Approximate values: calculated results with some random noise added.

Within approximate r2SCAN meta-GGA, the maximum E_saddle among steps that move the dopant for V_Ta-mediated Mg_Ta diffusion in rock-salt tantalum(IV) carbide (remark: The lowest form has the vacancy as far from the guest as the definition allows, so they may repel, and be kept together only by the definition) comes to 3.02 eV.
Density functional theory with approximate r2SCAN meta-GGA puts the maximum E_saddle among steps that move the dopant for V_Ge-mediated Ta_Ge diffusion in rutile germanium oxide (3- charge state) at 3.84 eV.
For reference, the approximate r2SCAN meta-GGA maximum E_saddle among steps that move the dopant for Se migration by the vacancy mechanism in SiC (P63mc, 4H, on Si's site, paired with a vacancy of Si, charge +1, unpaired electrons: 1) is about 5.38 eV.
For reference, the approximate r2SCAN meta-GGA maximum E_saddle among steps that move the dopant for vacancy-mediated vanadium diffusion on the Nb sublattice in columbium is 1.1 eV.
The short answer is that the approximate r2SCAN meta-GGA maximum E_saddle among steps that move the dopant for V_O-mediated C_O diffusion in bixbyite indium sesquioxide (neutral charge state) (remark: r2SCAN's barrier changed by -0.36 eV from the smaller supercell to the larger, so it may not be converged in the cell's size) is 1.83 eV.
For V_Al-mediated Y_Al diffusion in aluminium nitride (3- charge state), the maximum E_saddle among steps that move the dopant expected from approximate r2SCAN meta-GGA is about 0.95 eV.
According to approximate r2SCAN meta-GGA, the maximum E_saddle among steps that move the dopant for V_Ni-mediated Mn_Ni diffusion in orthorhombic nickel monosilicide equals about 1.87 eV.
The entry for Nb migration by the vacancy mechanism in Pt (Fm-3m, fcc, on Pt's site, paired with a vacancy of Pt) (remark: The lowest form has the vacancy as far from the guest as the definition allows, so they may repel, and be kept together only by the definition) records the approximate r2SCAN meta-GGA maximum E_saddle among steps that move the dopant as 2.6 eV.
With approximate HSE06 hybrid DFT, the maximum E_saddle among steps that move the dopant for V_Ca-mediated Sc_Ca diffusion in fluorite-type calcium difluoride (1- charge state) is 1.98 eV.
Q: What is the approximate r2SCAN meta-GGA maximum E_saddle among steps that move the dopant for V_Si-mediated B_Si diffusion in fluorite-type cobalt disilicide? A: about 1.44 eV.
Approximate HSE06 hybrid DFT maximum E_saddle among steps that move the dopant for Sn migration by the vacancy mechanism in ZrO2 (P21/c, monoclinic, on Zr's site, paired with a vacancy of Zr, charge -4): about 2.59 eV.
At the approximate r2SCAN meta-GGA level, the maximum E_saddle among steps that move the dopant for V_Si-mediated Ge_Si diffusion in 3C-carborundum (neutral charge state, unpaired electrons: 2) is 4.3 eV.
Question: For V_Ga-mediated In_Ga diffusion in gallium monophosphide (3- charge state) (remark: The r2SCAN search in 216 sites also met a path whose top is at only about 2.1 eV), what is the maximum E_saddle among steps that move the dopant in approximate r2SCAN meta-GGA? Answer: 1.6 eV.
